# Approximate values from a learned model for real and hypothetical materials (not calculations)

crystal	symmetry	case	functional	ω at 90% κ_ph accumulation [cm^-1]
TaCu3S4	P-43m	at 300 K	ML-r²SCAN+rVV10	71.7
CdMnLa2As2O2	P-4m2	at 300 K	ML-r2SCAN meta-GGA	258
HfAl12O20	I23	at 300 K	ML-r2SCAN meta-GGA	237
Cr2V3Ca7As2O25	P-1	at 300 K	ML-r²SCAN+U	232
Sn3Ti18Ca3Rb4O44	P2_1	at 300 K	ML-r2SCAN meta-GGA	300
α-Y2NCl3	-	at 300 K	ML-r2SCAN meta-GGA	430
Ni2As2O7	C2/m	at 300 K	ML-r²SCAN+U	209
Ca4Ga6O12Te	I-43m	at 300 K	ML-r2SCAN meta-GGA	224
Na12V4O17	Pm	at 300 K	ML-r2SCAN meta-GGA	176
ZnRbCsGeSe4	Fddd	at 300 K	ML-r²SCAN+rVV10	115
RhPO4	P2_1/c	at 300 K	ML-r²SCAN+U	189
NaLi3Ga4Se8	R-3m	at 300 K	ML-r2SCAN meta-GGA	133
InS	C2/m	at 300 K	ML-r²SCAN+rVV10	104
VTaNa6S8	P-4m2	at 300 K	ML-r²SCAN+rVV10	122
YTlTe2	R-3m	at 300 K	ML-r²SCAN+rVV10	117
PtPdTeO6	P-31c	at 300 K	ML-r2SCAN meta-GGA	144